- amorphous Ta–Si–La–O–N (14.3 at.% Ta, 13.9 at.% Si, 5.8 at.% La, 53.5 at.% O and 12.5 at.% N): an ML model of a learned potential mass density 5.6 g/cm^3